Estimated by a model fitted to DFT

Calculations on La migration by the interstitial mechanism in GeO2 [P42/mnm] (rutile, charge +3) with ML-estimated HSE yield a migration barrier of 1.8 eV.

Calculations on the Zr–Ga complex (Zr<sub>Si</sub>–Ga<sub>Si</sub>) in β-Si<sub>3</sub>N<sub>4</sub> [P6<sub>3</sub>/m] with ML-estimated HSE yield a complex binding energy (energy cost of separating the pair) for (Ga<sub>Si</sub>-Zr<sub>Si</sub>)<sup>2-</sup> formed from Ga<sub>Si</sub><sup>-</sup> + Zr<sub>Si</sub><sup>-</sup> of -0.6 eV.

Calculations on the Be–Ca complex (Be<sub>i</sub>–Ca<sub>B</sub>) in cubic BAs [F-43m] with ML-predicted HSE yield a complex binding energy (energy cost of separating the pair) for (Ca<sub>B</sub>-Be<sub>i</sub>)<sup>-</sup> formed from Ca<sub>B</sub><sup>-</sup> + Be<sub>i</sub><sup>0</sup> of 0.25 eV.

Calculations on Ag on Si's site next to Zn on Si's site in diamond cubic Si [Fd-3m] with surrogate HSE yield a complex binding energy (energy cost of separating the pair) for E<sub>F</sub> at the CBM of 0.8 eV.

Calculations on V<sub>O</sub>-mediated F<sub>O</sub> diffusion in bixbyite Sc<sub>2</sub>O<sub>3</sub> [Ia-3] (q = +1) with ML-estimated r²SCAN yield a migration barrier of 2.67 eV.

With ML-estimated HSE, we obtain for the Ba–Al complex (Ba<sub>Hf</sub>–Al<sub>Hf</sub>) in ferroelectric orthorhombic HfO<sub>2</sub> a complex binding energy (energy cost of separating the pair) for (Al<sub>Hf</sub>-Ba<sub>Hf</sub>)<sup>3-</sup> formed from Al<sub>Hf</sub><sup>-</sup> + Ba<sub>Hf</sub><sup>2-</sup> of 0.41 eV.

Calculations on the P–Li complex (P<sub>O</sub>–Li<sub>Zn</sub>) in InGaZnO<sub>4</sub> [P2/m] (alloy with ordered site occupancy) with ML-HSE (remark: shallow levels aren't counted) yield a trap level E<sub>t</sub> − E<sub>v</sub> (-/2-) of 2.8 eV.

With estimated HSE, we obtain for the Nb–B complex (Nb<sub>Ce</sub>–B<sub>Ce</sub>) in ceria (CeO<sub>2</sub>) [Fm-3m] a complex binding energy (energy cost of separating the pair) for (B<sub>Ce</sub>-Nb<sub>Ce</sub>)<sup>0</sup> formed from B<sub>Ce</sub><sup>-</sup> + Nb<sub>Ce</sub><sup>+</sup> of 0.64 eV.

Calculations on Te on O's site next to W on Zr's site in monoclinic ZrO2 [P21/c] with ML-estimated HSE yield a complex binding energy (energy cost of separating the pair) for (Te<sub>O</sub>-W<sub>Zr</sub>)<sup>+</sup> formed from Te<sub>O</sub><sup>0</sup> + W<sub>Zr</sub><sup>+</sup> of 0.67 eV.

With ML-predicted HSE, we obtain for the Mn–Al complex (Mn<sub>B</sub>–Al<sub>B</sub>) in c-BN (remark: shallow levels aren't counted) a trap level E<sub>t</sub> − E<sub>v</sub> (+/0) of 1.85 eV.

With estimated HSE, we obtain for the F–Pd complex (F<sub>i</sub>–Pd<sub>Si</sub>) in 4H-SiC (remark: shallow levels aren't counted) a trap level E<sub>t</sub> − E<sub>v</sub> (+/0) of 0.67 eV.

Calculations on the Cr–Li complex (Cr<sub>i</sub>–Li<sub>Cu</sub>) in cuprite Cu<sub>2</sub>O with ML-estimated HSE (remark: shallow levels aren't counted) yield a trap level E<sub>t</sub> − E<sub>v</sub> (+/0) of 1.62 eV.

With ML-predicted HSE, we obtain for the vacancy–Y complex (V<sub>Hf</sub>–Y<sub>Hf</sub>) in HfZrO<sub>4</sub> [Pc] (alloy with ordered site occupancy) (remark: shallow levels aren't counted) a trap level E<sub>t</sub> − E<sub>v</sub> (-/2-) of 1.86 eV.

Calculations on the Be–O complex (Be<sub>i</sub>–O<sub>C</sub>) in C [Fd-3m] with ML-HSE yield a complex binding energy (energy cost of separating the pair) for neutral pair from neutral constituents of 3.77 eV.

With ML-predicted r²SCAN, we obtain for diffusion of interstitial S in wurtzite AlN [P6<sub>3</sub>mc] (q = +2) a migration barrier of 1.68 eV.

With estimated HSE, we obtain for the Na–F complex (Na<sub>i</sub>–F<sub>Se</sub>) in zinc-blende ZnSe (remark: shallow levels aren't counted) a trap level E<sub>t</sub> − E<sub>v</sub> (2+/0) of 1.76 eV.

Calculations on the Mn–K complex (Mn<sub>i</sub>–K<sub>i</sub>) in wurtzite GaN with estimated HSE yield a complex binding energy (energy cost of separating the pair) for (K<sub>i</sub>-Mn<sub>i</sub>)<sup>0</sup> formed from K<sub>i</sub><sup>+</sup> + Mn<sub>i</sub><sup>0</sup> + e⁻ of 0.26 eV.

Calculations on P migration by the vacancy mechanism in Cu [Fm-3m] (fcc, on Cu's site, paired with a vacancy of Cu) with surrogate r²SCAN yield a migration barrier of 0.85 eV.

Calculations on the H–Be complex (H<sub>i</sub>–Be<sub>Ga</sub>) in cubic GaAs with ML-predicted HSE yield a complex binding energy (energy cost of separating the pair) for neutral pair from neutral constituents of 2.09 eV.

Calculations on Te on O's site next to interstitial F in alpha-Al2O3 [R-3c] with surrogate HSE (remark: shallow levels aren't counted) yield a trap level E<sub>t</sub> − E<sub>v</sub> (2+/+) of 1.52 eV.

Calculations on the Li–Al complex (Li<sub>i</sub>–Al<sub>Ti</sub>) in tetragonal SrTiO<sub>3</sub> with ML-HSE yield a complex binding energy (energy cost of separating the pair) for E<sub>F</sub> at the CBM of 0.1 eV.

With ML-estimated HSE, we obtain for Sn on Si's site next to Y on Si's site in alpha-quartz SiO2 [P3221] a complex binding energy (energy cost of separating the pair) for neutral pair from neutral constituents of 0.27 eV.

With ML-predicted HSE, we obtain for the Co–Be complex (Co<sub>i</sub>–Be<sub>Ge</sub>) in diamond-cubic Ge [Fd-3m] a complex binding energy (energy cost of separating the pair) for (Be<sub>Ge</sub>-Co<sub>i</sub>)<sup>-</sup> formed from Be<sub>Ge</sub><sup>2-</sup> + Co<sub>i</sub><sup>+</sup> of 0.82 eV.

Calculations on the Cu–B complex (Cu<sub>i</sub>–B<sub>Ca</sub>) in cubic CaF<sub>2</sub> with ML-predicted HSE (remark: shallow levels aren't counted) yield a trap level E<sub>t</sub> − E<sub>v</sub> (4+/3+) of 0.76 eV.